Machine-learning estimates for possibly hypothetical materials (not first-principles results).

We ran ML-r2SCAN with HSE06 band edges on a substitutional N impurity at the S site in tetragonal AlAgS₂ (I4̄2d) (at the chemical potential limit most favorable to the defect) (remark: further charges may be stable) and found that its formation energy ΔEf with the Fermi level at the center of the bandgap is 2.0 eV.

When the single-layer Sb₂Te₃/As(011̄2) interface is calculated with ML-r2SCAN+rVV10, the unrelaxed W_sep is 0.3 J/m2.

We ran ML-r2SCAN on the (110) surface of MgAl2GeN4 (Pmn21) and found that its γ_surf is 2.1 J/m2.

When amorphous (Ta₂O₅)₀.₄₆₈(La₂O₃)₀.₂₆₆(Nb₂O₅)₀.₁₀₁(TiO₂)₀.₁₆₅ is calculated with ML-r2SCAN+rVV10 (remark: a learned potential made the glass), the E is 86 GPa.

We ran ML-HSE06 on monoclinic Sn₆HfSe₈ (P2/m) and found that its ε_inf is 15.

We ran ML-r2SCAN+rVV10 with HSE06 band edges on the single-layer ZrSe₃/Cu₃Au(111) interface (remark: this method failed a lab check) and found that its n-type Schottky barrier is 0.3 eV.

We ran ML-r2SCAN on amorphous (La₂O₃)₀.₃₂₃(Al₂O₃)₀.₂₅₂(SiO₂)₀.₄₂₅ (remark: a learned potential made the glass) and found that its static dielectric constant ε0 is 14.

When Al0.75Ga0.25Sb/In0.8125Al0.0625Ga0.125As on InAs(001) is calculated with ML-HSE06 + spin-orbit coupling (remark: this method failed a lab check), the Ec(In₀.₈₁₂₅Al₀.₀₆₂₅Ga₀.₁₂₅As) - Ec(Al₀.₇₅Ga₀.₂₅Sb) is -1.3 eV.